# ML estimates for known or invented materials

Calculations on a XeF₂(101)/rhombohedral GeTe(112̄0) stack with ML-r2SCAN+rVV10 (remark: this method failed a lab check) yield a work of separation of 1.17 J/m².

With ML-r2SCAN+rVV10, we obtain for AgMg(110) on N-terminated TaN(112̄1) (ε-TaN type) (remark: this method failed a lab check) a work of separation of 1.95 J/m².

With ML-r2SCAN+U, we obtain for RaCa3Mn4O12 (P-6m2) a predicted band gap of 1.96 eV.

With ML-r²SCAN, we obtain for orthorhombic B₄InO₇ (Pmn2₁) a hole mass of 9.0 m_e.

Calculations on hexagonal Cl₃NaPb₃Se₄Si (P6₃) with ML-r²SCAN yield an electronic permittivity by r2SCAN of 5.92.

With ML-r²SCAN, we obtain for Zr3TiCo4As4 (Pnma) (remark: without LO-TO splitting) a highest zone-center phonon frequency of 319 cm⁻¹.

Calculations on La2O2Se (P63/mmc) with ML-r²SCAN yield a formation energy of -3.39 eV per atom.

Calculations on tetragonal Ba₃Dy₂MoO₁₂SiZn (I4̄) with ML-r²SCAN yield a mean electron effective mass of 3.6 electron masses.

With ML-HSE06, we obtain for Tb2CuTi4O12 (P-1) (remark: 4f levels left out) a predicted band gap of 3.67 eV.

Calculations on interstitial H in HfTiO4 (Pca21) with an ML model of the study of a defect (r2SCAN, against HSE06's band edges, with one trapped carrier's self-interaction removed) (remark: further charges may be stable) yield a defect's formation energy in mid-gap, under the growth that favours it of 0.17 eV.

Calculations on tetragonal B₄LaNi₃Pt₃Y (P4/nmm) with ML-r²SCAN yield a plasma frequency of 3.60 eV.

Calculations on the interface of Hg₀.₄₃₇₅Zn₀.₄₃₇₅Cd₀.₁₂₅Te with Hg₀.₃₁₂₅Zn₀.₅₆₂₅Cd₀.₁₂₅Te on a (001) CdTe substrate with ML-HSE06 + spin-orbit coupling (remark: this method failed a lab check) yield an electron barrier from the first layer into the second of 0.19 eV.

Calculations on Hg0.375Cd0.625S0.3125Te0.6875/Hg0.5Mg0.5Se0.4375Te0.5625 on CdTe(001) with ML-HSE06 + spin-orbit coupling (remark: this method failed a lab check) yield a hole barrier from the first layer into the second of 0.24 eV.

Calculations on rhombohedral CaZrSb₂ (calcium zirconium antimonide) (R3̄m) with ML-r²SCAN yield a formation energy of -1.00 eV per atom.

With ML-r²SCAN, we obtain for tetragonal Rb₂HgSnSe₄ (rubidium mercury tin selenide) (I4̄2m) (remark: without LO-TO splitting) a highest zone-center phonon frequency of 238 cm⁻¹.

With ML-HSE06 on a learned potential's paths, we obtain for strontium vacancy hopping in monoclinic Sr₂TiO₄ (strontium orthotitanate) (P2₁/c) (ion charge: 2, path: the easiest) a migration barrier of 1.60 eV.